Surrogate-model predictions

monoclinic HfO2 in P21/c, vacancy of Hf next to interstitial Cu
functional: ML-predicted HSE06 hybrid DFT
binding energy (isolated defects minus complex) for neutral pair from neutral constituents: 6.87 eV

4H-SiC in P63mc, substitutional Lu impurity at the Si site neighboring an interstitial Na atom
functional: surrogate HSE06 hybrid DFT
remark: shallow levels aren't counted
(+1/0) level's depth below the conduction band minimum: 2.71 eV

alpha-quartz SiO2, O-site vacancy neighboring an interstitial H atom
functional: ML-HSE06 hybrid DFT
remark: shallow levels aren't counted
(+3/+1) level's depth below the conduction band minimum: 6.48 eV

diamond cubic Si in Fd-3m, interstitial Be next to interstitial Si
functional: ML-estimated HSE06 hybrid DFT
binding energy (isolated defects minus complex) for Be_i^{0} + Si_i^{+1} → (Be_i-Si_i)^{+1}: 2.03 eV

bixbyite In2O3, substitutional Sb impurity at the In site neighboring an In-site vacancy
functional: surrogate HSE06 hybrid DFT
binding energy (isolated defects minus complex) for Sb_In^{+2} + V_In^{+1} → (Sb_In-V_In)^{+3}: 0.07 eV